Estimated by a model fitted to DFT

bixbyite Y2O3, N_i defect adjacent to substitutional Zn on the Y site
functional: ML-predicted HSE06
remark: shallow levels aren't counted
ε(-3/-4) − E_V: 4.77 eV

rhombohedral YOF, Pt_i with charge +2
functional: estimated HSE06
migration barrier: 2.07 eV

HfO2 in Pca21, N occupying one O site immediately neighbouring Nb at a site normally held by Hf
functional: estimated HSE06
association energy for N_O(-1) + Nb_Hf(-1) → N_O–Nb_Hf(-2): -0.1 eV

Si in Fd-3m, Au hopping via vacancies, diamond-cubic, on Si's site, paired with a vacancy of Si, charge -1
functional: ML-estimated r2SCAN
activation energy for migration: 1.42 eV